Approximate values from a learned model for materials that may not exist (not calculations).

Task: estimate the ML-DFT (r2SCAN) result for Ac2AuO2 (space group #139).
Answer: formation energy from the elements -2.70 eV atom⁻¹

Q: What does ML-r2SCAN with HSE06 band edges give for the point defect Bi_{P} in Na3DyP2 (space group #164) (in the growth environment that most promotes this defect) (remark: further charges may be stable)?
A: The formation energy with the Fermi level at midgap is 0.44 eV.

Q: What does ML-hybrid DFT (HSE06) give for TbSc3(BO3)4 (space group #155)?
A: The ε_inf is 3.25.

Q: What does ML-r2SCAN+rVV10 give for amorphous Ta47Nb44Si9 oxide (remark: a learned potential made the glass)?
A: The energy of formation ΔEf is -2.93 eV atom⁻¹.

Q: What does ML-hybrid DFT (HSE06) give for Pb2SnSbO6 (space group #12)?
A: The estimated electronic band gap is 0.29 eV.

Task: estimate the ML-DD-RSH-CAM result for N on O's site in BaNbSbO6 (space group P-31c) (remark: further charges may be stable).
Answer: trap level Et − Ev (0/−) 3.48 eV

Q: What does ML-r2SCAN+rVV10 give for PtIrBr7 (space group #20)?
A: The effective mass of electrons is 2.15 m₀.

Task: estimate the ML-DFT (r2SCAN) result for ReZn3 (space group #87).
Answer: formation energy from the elements 0.09 eV atom⁻¹

Q: What does ML-DFT (r2SCAN) give for the amorphous SiO2/AuSr interface (remark: a learned potential made the glass)?
A: The work per unit area to separate the interface without relaxation is 1.84 J m-2.

Q: What does ML-DFT (r2SCAN) give for PdFeF6 (space group R-3) (remark: without LO-TO splitting)?
A: The top zone-centre optical mode is 557 cm⁻¹.

Task: estimate the ML-r2SCAN+rVV10 result for amorphous Si86Ca14 oxynitride with 42% N (remark: a learned potential made the glass).
Answer: material density 2.72 g cm⁻³

Q: What does ML-r2SCAN+rVV10 give for a-Si0.46C0.3N0.24:H (50 at.% H, mass density 1.538 g cm⁻³) (remark: a learned potential made the glass)?
A: The energy of formation ΔEf is -0.29 eV atom⁻¹.